GaSb–Al$_{0.625}$Ga$_{0.375}$P$_{0.25}$Sb$_{0.75}$ heterointerface on InP(110) by ML-HSE06 + SOC (remark: this method failed a lab check) => electron barrier from the first layer into the second 0.08 eV
SiGe (Ge content 93.75%)–Si heterointerface on Si$_{0.9375}$Ge$_{0.0625}$(001) by ML-HSE06 + SOC (remark: this method failed a lab check) => electron barrier from the first layer into the second -0.40 eV
AlAsP (P content 43.75%)–InAlP (In content 56.25%) heterointerface on GaAs(110) by ML-HSE06 + SOC (remark: this method failed a lab check) => electron barrier from the first layer into the second 0.14 eV
InGaAs (In content 62.5%)–Cd$_{0.375}$Mg$_{0.625}$S$_{0.1875}$Se$_{0.8125}$ heterointerface on InAs$_{0.625}$P$_{0.375}$(110) by ML-HSE06 + SOC (remark: this method failed a lab check) => electron barrier from the first layer into the second 0.79 eV
CdSSe (Se content 56.25%)–InGaAs (In content 56.25%) heterointerface on GaSb(001) by ML-HSE06 + SOC (remark: this method failed a lab check) => electron barrier from the first layer into the second -0.26 eV
AlP–SiGe (Ge content 71.875%) heterointerface on Ge(001) by ML-HSE06 + SOC (remark: this method failed a lab check) => electron barrier from the first layer into the second 0.38 eV
ZnSTe (Te content 56.25%)–GaAsSb (Sb content 31.25%) heterointerface on GaAs(110) by ML-HSE06 + SOC (remark: this method failed a lab check) => electron barrier from the first layer into the second -0.33 eV
InAlAs (In content 37.5%)–In$_{0.3125}$Al$_{0.25}$Ga$_{0.4375}$As$_{0.3125}$Sb$_{0.6875}$ heterointerface on GaAs(110) by ML-HSE06 + SOC (remark: this method failed a lab check) => electron barrier from the first layer into the second -0.16 eV
InAlAs (In content 81.25%)–AlAsSb (Sb content 56.25%) heterointerface on InP(001) by ML-HSE06 + SOC (remark: this method failed a lab check) => electron barrier from the first layer into the second 0.82 eV
In0.75Al0.25Sb/In0.75Ga0.25Sb on InP(001) by ML-HSE06 + SOC (remark: this method failed a lab check) => electron barrier from the first layer into the second -0.19 eV
In$_{0.4375}$Ga$_{0.5625}$As$_{0.625}$P$_{0.375}$–Al$_{0.25}$Ga$_{0.75}$As$_{0.625}$P$_{0.375}$ heterointerface on GaAs(110) by ML-HSE06 + SOC (remark: this method failed a lab check) => electron barrier from the first layer into the second 0.39 eV
AlGaAs (Al content 50%)–In$_{0.125}$Ga$_{0.875}$As$_{0.9375}$P$_{0.0625}$ heterointerface on AlAs$_{0.9375}$P$_{0.0625}$(001) by ML-HSE06 + SOC (remark: this method failed a lab check) => electron barrier from the first layer into the second -0.48 eV
AlGaN (Al content 81.25%)–InGaN (In content 18.75%) heterointerface on AlN(0001) by ML-HSE06 + SOC (remark: this method failed a lab check) => electron barrier from the first layer into the second -1.58 eV
CdSSe (Se content 87.5%)–AlP heterointerface on GaAs(001) by ML-HSE06 + SOC (remark: this method failed a lab check) => electron barrier from the first layer into the second 0.49 eV
InAsP (P content 62.5%)–Cd$_{0.0625}$Mg$_{0.9375}$Se$_{0.9375}$Te$_{0.0625}$ heterointerface on AlAs$_{0.25}$Sb$_{0.75}$(110) by ML-HSE06 + SOC (remark: this method failed a lab check) => electron barrier from the first layer into the second 0.95 eV
AlGaAs (Al content 56.25%)–ZnSeTe (Te content 6.25%) heterointerface on GaAs(001) by ML-HSE06 + SOC (remark: this method failed a lab check) => electron barrier from the first layer into the second -0.34 eV
InAs/In0.3125Ga0.6875As0.75Sb0.25 on GaSb(001) by ML-HSE06 + SOC (remark: this method failed a lab check) => electron barrier from the first layer into the second 0.18 eV
In$_{0.375}$Al$_{0.125}$Ga$_{0.5}$As$_{0.9375}$Sb$_{0.0625}$–AlAs heterointerface on GaAs(001) by ML-HSE06 + SOC (remark: this method failed a lab check) => electron barrier from the first layer into the second 0.29 eV
Al0.3125Ga0.6875As/AlAs0.4375P0.5625 on GaAs(001) by ML-HSE06 + SOC (remark: this method failed a lab check) => electron barrier from the first layer into the second -0.41 eV
InP–Ge heterointerface on InP(110) by ML-HSE06 + SOC (remark: this method failed a lab check) => electron barrier from the first layer into the second -0.37 eV
InAs/In0.75Ga0.25As0.4375P0.5625 on AlAs0.25Sb0.75(001) by ML-HSE06 + SOC (remark: this method failed a lab check) => electron barrier from the first layer into the second 0.29 eV
Al0.0625Ga0.9375As/AlAs on InP(001) by ML-HSE06 + SOC (remark: this method failed a lab check) => electron barrier from the first layer into the second 0.33 eV
SiGe (Ge content 25%)–SiGe (Ge content 40.625%) heterointerface on Si$_{0.59}$Ge$_{0.41}$(001) by ML-HSE06 + SOC (remark: this method failed a lab check) => electron barrier from the first layer into the second 0.15 eV
InGaAs (In content 93.75%)–CdS heterointerface on In$_{0.75}$Al$_{0.25}$As(001) by ML-HSE06 + SOC (remark: this method failed a lab check) => electron barrier from the first layer into the second 0.33 eV
CdS–Al$_{0.875}$Ga$_{0.125}$As$_{0.4375}$Sb$_{0.5625}$ heterointerface on InP(001) by ML-HSE06 + SOC (remark: this method failed a lab check) => electron barrier from the first layer into the second 1.04 eV
InGaSb (In content 31.25%)–AlGaSb (Al content 25%) heterointerface on In$_{0.375}$Al$_{0.625}$Sb(001) by ML-HSE06 + SOC (remark: this method failed a lab check) => electron barrier from the first layer into the second 0.29 eV
In0.25Ga0.75As0.1875Sb0.8125/In0.6875Al0.3125P0.5Sb0.5 on In0.875Al0.125As(001) by ML-HSE06 + SOC (remark: this method failed a lab check) => electron barrier from the first layer into the second 0.23 eV
AlGaSb (Al content 43.75%)–GaAsSb (Sb content 87.5%) heterointerface on InAs(001) by ML-HSE06 + SOC (remark: this method failed a lab check) => electron barrier from the first layer into the second -0.50 eV
GaSb–InAlSb (In content 87.5%) heterointerface on InSb(110) by ML-HSE06 + SOC (remark: this method failed a lab check) => electron barrier from the first layer into the second 0.39 eV
InGaAs (In content 25%)–AlGaAs (Al content 18.75%) heterointerface on In$_{0.875}$Al$_{0.125}$As(110) by ML-HSE06 + SOC (remark: this method failed a lab check) => electron barrier from the first layer into the second 0.23 eV
CdS0.25Se0.75/Al0.0625Ga0.9375Sb on In0.3125Ga0.6875Sb(001) by ML-HSE06 + SOC (remark: this method failed a lab check) => electron barrier from the first layer into the second 0.51 eV
InGaAs (In content 50%)–InAlP (In content 93.75%) heterointerface on In$_{0.9375}$Ga$_{0.0625}$P(001) by ML-HSE06 + SOC (remark: this method failed a lab check) => electron barrier from the first layer into the second 0.36 eV